Machine-learning estimates, not calculations

Q: What does ML-estimated r2SCAN+rVV10 give for Ru(0001) on a β-YF3-type YF3(111) substrate (remark: this method failed a lab check: a work of adhesion's change between two substrates)?
A: The interface separation energy is 0.71 J m⁻².

Task: estimate the ML-estimated r2SCAN+rVV10 result for MoC(10-11)/TbZn(111).
Answer: work of separation per unit area 3.33 J m⁻²

Task: estimate the ML-estimated r2SCAN+rVV10 result for ScPt(110)/K2PdCl6(111) (remark: this method failed a lab check: work of separation).
Answer: work of separation per unit area 1.82 J m⁻²

Q: What does ML-estimated r2SCAN+rVV10 give for hexagonal NbN(10-10)/Ca2Ta2O7(100) (remark: this method failed a lab check: work of separation)?
A: The work of separation per unit area is 0.79 J m⁻².

Task: estimate the ML-estimated r2SCAN+rVV10 result for HgIn(10-14)/V2B3(010).
Answer: work of separation per unit area 2.78 J m⁻²

Task: estimate the ML-estimated r2SCAN+rVV10 result for TiTc(100)/Er(0001).
Answer: work of separation per unit area 4.14 J m⁻²

Q: What does ML-estimated r2SCAN+rVV10 give for Nb(100)/MoSe2(0001) (remark: this method failed a lab check: work of separation)?
A: The work of separation per unit area is 1.83 J m⁻².

Q: What does ML-estimated r2SCAN+rVV10 give for RuO2(110)/PdGa(100)?
A: The work of separation per unit area is 1.67 J m⁻².

Task: estimate the ML-estimated r2SCAN+rVV10 result for FePd(101)/Pt2Te3(0001).
Answer: work of separation per unit area 1.47 J m⁻²

Q: What does ML-estimated r2SCAN+rVV10 give for Pm-3n Mo3Si(110) on I4/mcm Fe2B(101)?
A: The work of separation per unit area is 4.85 J m⁻².

Task: estimate the ML-estimated r2SCAN+rVV10 result for ZrB12(110)/SrBi2O4(100) (remark: this method failed a lab check: work of separation).
Answer: work of separation per unit area 0.97 J m⁻²

Q: What does ML-estimated r2SCAN+rVV10 give for HfB2(10-11)/Ti2GaN(0001)?
A: The work of separation per unit area is 4.44 J m⁻².

Q: What does ML-estimated r2SCAN+rVV10 give for Pmn21 WTe2(001) on P-3m1 SrMg2N2(0001) (remark: this method failed a lab check: work of separation)?
A: The work of separation per unit area is 0.63 J m⁻².

Q: What does ML-estimated r2SCAN+rVV10 give for K(111)/MgCu2(111)?
A: The work of separation per unit area is 1.14 J m⁻².

Q: What does ML-estimated r2SCAN+rVV10 give for Fm-3m TiC(100) on P63/mmc ZrNi3(10-11)?
A: The work of separation per unit area is 3.84 J m⁻².

Q: What does ML-estimated r2SCAN+rVV10 give for Pt2Si(100)/DyH2(111)?
A: The work of separation per unit area is 2.63 J m⁻².

Q: What does ML-estimated r2SCAN+rVV10 give for Cu(110)/NaYS2(10-14) (remark: this method failed a lab check: work of separation)?
A: The work of separation per unit area is 1.08 J m⁻².

Task: estimate the ML-estimated r2SCAN+rVV10 result for Cu3Al(001)/Mo3Si(110).
Answer: work of separation per unit area 4.1 J m⁻²

Q: What does ML-estimated r2SCAN+rVV10 give for RuO2(110)/RbN3(101) (remark: this method failed a lab check: work of separation)?
A: The work of separation per unit area is 0.82 J m⁻².

Q: What does ML-estimated r2SCAN+rVV10 give for Fm-3m ScSb(100) on Pm-3m Ni3Si(111)?
A: The work of separation per unit area is 2.28 J m⁻².

Q: What does ML-estimated r2SCAN+rVV10 give for BeO(10-10)/CdP2(100)?
A: The work of separation per unit area is 0.46 J m⁻².

Task: estimate the ML-estimated r2SCAN+rVV10 result for PaAs(100)/ZnSe(110) (remark: this method failed a lab check: work of separation).
Answer: work of separation per unit area 0.86 J m⁻²

Q: What does ML-estimated r2SCAN+rVV10 give for TaSi2(10-10)/HfSe3(001) (remark: this method failed a lab check: work of separation)?
A: The work of separation per unit area is 1.68 J m⁻².

Task: estimate the ML-estimated r2SCAN+rVV10 result for HoHg(110)/Ti(10-11).
Answer: work of separation per unit area 2.92 J m⁻²